{"compound": "WBe3N4", "space_group": "Pmn21, orthorhombic", "method": "ML-HSE", "optical permittivity ε_opt": 5.5}
{"compound": "Ni3Ca5O8", "space_group": "R-3m, rhombohedral", "method": "ML-HSE", "optical permittivity ε_opt": 4.0}
{"compound": "Mg3Zn4Al4Se12", "space_group": "P1", "method": "ML-r²SCAN", "ε_∞ (r2SCAN)": 5.4}
{"compound": "Zr8ON10", "space_group": "R-3m, rhombohedral", "method": "ML-r²SCAN", "ε_∞ (r2SCAN)": 9}
{"compound": "RaFeAsO5", "space_group": "Pbam", "method": "ML-HSE06, on the structure from r2SCAN+U", "optical permittivity ε_opt": 3.8}
{"compound": "WTi3N6", "space_group": "Cmc21, orthorhombic", "method": "ML-HSE", "optical permittivity ε_opt": 10}
{"compound": "BiAgS2", "space_group": "R-3m, rhombohedral", "method": "ML-r2SCAN and r2SCAN+rVV10", "optical permittivity ε_opt": 15}
{"compound": "SnAg2BaSeS3", "space_group": "P1, triclinic", "method": "ML-HSE", "optical permittivity ε_opt": 5.9}
{"compound": "Mo4SiSe8", "space_group": "F-43m, cubic", "method": "ML-r²SCAN", "ε_∞ (r2SCAN)": 12}
{"compound": "Rb3P11", "space_group": "Cm, monoclinic", "method": "ML-r²SCAN", "optical permittivity ε_opt": 4.5}
{"compound": "C6H9O9P3", "space_group": "P-1, triclinic", "method": "ML-r2SCAN+rVV10 and HSE06", "optical permittivity ε_opt": 2.6}
{"compound": "Er4La4S3O9", "space_group": "P63/mmc, hexagonal", "method": "ML-r²SCAN", "optical permittivity ε_opt": 4.8}
{"compound": "SrZn2As2", "space_group": "P222", "method": "ML-r2SCAN and r2SCAN+rVV10", "optical permittivity ε_opt": 11}
{"compound": "Cs2ZnSe2O6", "space_group": "R-3m, rhombohedral", "method": "ML-HSE", "optical permittivity ε_opt": 3.0}
{"compound": "Sn2Zn2S3O3", "space_group": "Pna21, orthorhombic", "method": "ML-PBE0", "optical permittivity ε_opt": 4.5}
{"compound": "CrAg2TeO6", "space_group": "R3, rhombohedral", "method": "ML-HSE", "optical permittivity ε_opt": 5.0}